| formula | symmetry | case | theory | remark | result |
|---|---|---|---|---|---|
| FGaO4S | P-1, no. 2 | - | ML-DFT-r2SCAN | - | effective mass of holes 4 m_e |
| Hf2LaNaO6 | Pmn2_1, no. 31 | oxygen vacancy diffusion, ion charge: -2, path: the easiest | ML-r2SCAN on a learned potential's paths | - | migration energy barrier 0.5 eV |
| TiZn3 on a β-Ga2O3 (100) substrate | - | - | ML-DFT-r2SCAN | - | interfacial energy -1.3 J/m2 |
| Li2S4SiSr | I-42m, no. 121 | - | ML-DFT-r2SCAN | - | effective mass of holes 1.0 m_e |
| B2Cs6Se2Si3Te15 | Ama2, no. 40 | - | ML-DFT-r2SCAN | - | ΔE_f -0.6 eV/atom |
| Ba4OP2 | I4/mmm, no. 139 | (001) slab | ML-r2SCAN+rVV10 | - | specific surface energy 0.5 J/m2 |
| amorphous W60B40 | - | - | ML-DFT-r2SCAN | a learned potential made the glass; the modulus is about 15% above a fully relaxed glass's | Young's modulus 305 GPa |
| Co2Cr3Nb9Sc10 | I-4m2, no. 119 | (1110) slab | ML-DFT-r2SCAN | - | work function Φ 3.5 eV |
| BaSe6SnY2 | P-1, no. 2 | - | ML-vdW-DF3-opt2 | - | ΔE_f -1.5 eV/atom |
| Pm-3m Ca3BiN(110) on Fd-3m ZnGa2O4(110) | - | - | ML-r2SCAN+rVV10 | this method failed a lab check | work per unit area to separate the interface into two free surfaces 1.7 J/m2 |
| Ba2Gd2W6Si6C3I | P4/mmm | - | ML-DFT-r2SCAN | - | electrical resistivity at 300 K 47 μΩ cm |
| C12H14N6O | Cc | - | ML-r2SCAN+rVV10 | - | CBM effective mass 7 m_e |
| CuCdGaS3 | Cm | Mn on Cd's site | ML-DFT-HSE06 | further charges may be stable | (+/0) charge transition level above the VBM 0.0 eV |
| AgFe3PtTi3 | P4/mmm, no. 123 | - | ML-DFT-r2SCAN | - | ω_p 3.7 eV |
| Ta2C (01-11) (P-3m1)/AlGaAs2 (001) (P-4m2) [zincblende (100)] contact | - | - | ML-r2SCAN+rVV10 with HSE06 band edges | this method failed a lab check | Schottky barrier height for electrons 0.9 eV |
| Mg8TiRh3N2O10 | P4/mmm | - | ML-DFT-r2SCAN | - | modulus of rigidity (G) 123 GPa |
| Ba3O8Ra3Ti | Fm-3m, no. 225 | (311) slab, from the bulk band edges | ML-DFT-r2SCAN | - | E_vac − E_VBM 2.6 eV |
| amorphous Si0.72Ta0.28Ox | - | - | an ML model of a learned potential | - | ρ 3.5 g/cm^3 |
| As5Cr12 | R32, no. 155 | (01-15) slab | ML-r2SCAN+rVV10 | - | specific surface energy 1.4 J/m2 |
| MnS3Zn2 | Cc, no. 9 | - | ML-r2SCAN+rVV10 | - | effective mass of holes 1.7 m_e |
| RbSmAs4O12 | C2/c | - | ML-DFT-r2SCAN | without LO-TO splitting | maximum zone-center phonon frequency (no LO-TO splitting) 985 cm⁻¹ |
| Ca3O5Zn2 | P2/m, no. 10 | - | ML-PBEsol+U | - | ion-clamped dielectric constant 4.3 |
| AlSi3Sr4 | Pmm2, no. 25 | - | ML-DFT-r2SCAN | - | modulus of rigidity (G) 31 GPa |
| Cu2GeMnSe3Te | Cm, no. 8 | - | ML-r2SCAN+rVV10 | - | modulus of rigidity (G) 23 GPa |
| P63cm GdInO3(11-20) on Pnma P2O5(100) | - | - | ML-r2SCAN+rVV10 | this method failed a lab check | work per unit area to separate the interface into two free surfaces 0.4 J/m2 |
| amorphous As25Si6Se69 | - | - | ML-r2SCAN+rVV10 | a learned potential made the glass | ρ 4.2 g/cm^3 |
| Ga4AsP3 | Amm2 | C on P's site | ML-r2SCAN+rVV10 with HSE06 band edges | further charges may be stable | (0/−) charge transition level above the VBM 0.0 eV |
| SV | Cmcm, no. 63 | (010) slab, from the bulk band edges | ML-DFT-HSE06 | - | E_vac − E_VBM 5.9 eV |
| Al2Cr2O3Se3 | P2_1/m, no. 11 | - | ML-r2SCAN+rVV10 | - | CBM effective mass 2.1 m_e |
| Ir (111) (Fm-3m)/K3Sb (0001) (P6_3/mmc) contact | - | - | ML-r2SCAN+rVV10 with HSE06 band edges | this method failed a lab check | Schottky barrier height for electrons -0.1 eV |
| Au7LiPt2Sn4 | P6_3/mmc, no. 194 | - | ML-DFT-r2SCAN | - | electrical resistivity at 300 K 22 μΩ cm |
| amorphous Al0.53Hf0.39Si0.08Ox | - | - | ML-DFT-r2SCAN | a learned potential made the glass | ε(0) 12 |